Estimates for ideal, clean interfaces

We ran ML-r2SCAN+rVV10 on InP(100) (F-43m) covered by InAs(100) (F-43m) and found that its work of separation is 3.2 J/m².
We ran ML-r2SCAN+rVV10 on CaZrO3(100) (Pnma) covered by YPtSb(110) (F-43m) and found that its work of separation is 1.1 J/m².
When Co(0001)/MgF2(101) is calculated with ML-r2SCAN+rVV10 (remark: this method failed a lab check: a work of adhesion's change between two substrates), the work of separation is 0.6 J/m².
When Fd-3m YNi2(111) on Fm-3m Cu(100) is calculated with ML-r2SCAN+rVV10, the work of separation is 3.1 J/m².
When Li(110)/ZrO2-ended BaZrO3(001) is calculated with ML-r2SCAN+rVV10 (remark: this method failed a lab check: a work of adhesion's change between two substrates), the work of separation is 1.1 J/m².
We ran ML-r2SCAN+rVV10 on LaZn5(0001) (P6/mmm) covered by Ca(110) (Fm-3m) and found that its work of separation is 1.8 J/m².
When Ga(001) (Cmce) covered by HfW2(100) (Fd-3m) is calculated with ML-r2SCAN+rVV10, the work of separation is 4 J/m².
We ran ML-r2SCAN+rVV10 on TaIr3(100) (Pm-3m) covered by Nb5Se4(110) (I4/m) and found that its work of separation is 2.7 J/m².